Estimated by a model fitted to DFT

1. P2/c ScTaO4(010) on P2/c ScNbO4(110): ML-estimated r2SCAN+rVV10 work of separation W_sep 1.2 J m⁻²